Rough figures, taken from calculations and perturbed at random

{"compound": "wurtzite aluminum nitride", "system": "Mn at the Al position (Mn_Al)", "method": "approximate hybrid DFT (HSE06)", "transition level ε(2+/+) measured from the VBM [eV]": 1.08}
{"compound": "HfO2", "space_group": "Pca21", "system": "Y on Hf's site next to a vacancy of O", "method": "approximate hybrid DFT (HSE06)", "transition level ε(0/-) measured from the VBM [eV]": 3.91}
{"compound": "α-aluminum oxide", "system": "pair made of Hf at the Al position and Hf at the Al position (Hf_Al–Hf_Al)", "method": "approximate hybrid DFT (HSE06)", "transition level ε(0/-) measured from the VBM [eV]": 6.9}
{"compound": "hexagonal gallium nitride", "system": "pair made of Mn at the Ga position and a native Ga interstitial (Mn_Ga–Gaᵢ)", "method": "approximate hybrid DFT (HSE06)", "remark": "Mn_Ga–Ga_i(+1) has rearranged away from the named sites; Mn_Ga–Ga_i(0) has rearranged away from the named sites; at or just beyond a band edge in HSE06", "transition level ε(+/0) measured from the VBM [eV]": 3.61}